Cu₃Au(111)/ZrO₂(110) (polar orthorhombic hafnia type) by ML-r2SCAN+rVV10 with HSE06 band edges => φBn 2.34 eV
Fe(110)/andalusite-type Al₂SiO₅(101) by ML-r2SCAN+rVV10 with HSE06 band edges => φBn 2.75 eV